Task: estimate the ML-r2SCAN result for barite-type PbCrO4.
Answer: mean linear thermal expansion at 300 K 16 ppm/K

Task: estimate the ML-r2SCAN result for amorphous ZrO2 with a largely disordered Mn overlayer, with 7 interfacial O atoms per nm² (remark: a learned potential made the glass; this method failed a lab check).
Answer: effective work function 4.6 eV

Task: estimate the ML-r²SCAN+rVV10 with HSE06 band edges result for monolayer PdSe2 on Ag(110) (remark: this method failed a lab check).
Answer: electron barrier 0.7 eV

Q: What does ML-r²SCAN+rVV10 with HSE06 band edges give for a TaN(10-10) [P-6m2]/AcBr3(10-11) Schottky contact (remark: this method failed a lab check)?
A: The electron barrier is 3.0 eV.

Task: estimate the ML-r2SCAN result for beta-BeCl2.
Answer: shear modulus 8 GPa

Task: estimate the ML-r2SCAN result for the (103) surface of Ce3Bi2S (Immm).
Answer: work function 3.2 eV

Task: estimate the ML-r²SCANh result for Zn8Be8O15Se (C2, No. 5).
Answer: predicted band gap 3.9 eV

Task: estimate the ML-r²SCAN+rVV10 result for YTaO4(010) with a Sc(0001) overlayer (remark: this method failed a lab check).
Answer: work of separation 2.0 J/m²

Q: What does ML-BEEF-vdW, on RPBE's structures give for the (101) facet of Fe15CoSn3Pd8 (P4/mmm, No. 123)?
A: The adsorption energy of S by BEEF-vdW is -2.0 eV.

Task: estimate the ML-r2SCAN result for Mn4Nb2GaRe2GeAu2 (R3).
Answer: formation energy -0.1 eV/atom

Q: What does ML-r2SCAN give for EuF2 (Pnma)?
A: The electron effective mass is 0.5 m_e.

Q: What does ML-r2SCAN give for a HfAl3/Si(110) Schottky junction?
A: The interface energy is 1.1 J/m².

Task: estimate the ML-r²SCAN+rVV10 with HSE06 band edges result for Sn substituting for In in BaIn4P4Se (R3m, No. 160) (remark: further charges may be stable).
Answer: transition level above valence band (+1/0) 1.3 eV

Task: estimate the ML-r2SCAN result for ordered ZnSe0.5S0.5 (R3m, No. 160).
Answer: hole mass 0.7 m_e

Q: What does ML-r2SCAN give for a solid solution of titanium in molybdenum at a temperature of 900 K?
A: The free energy of segregation to grain boundaries is -0.1 eV.

Q: What does ML-RPBE give for the (20-1) facet of Cs(NH3)2Te (C2/c, No. 15)?
A: The adsorption energy of H by RPBE is 0.3 eV.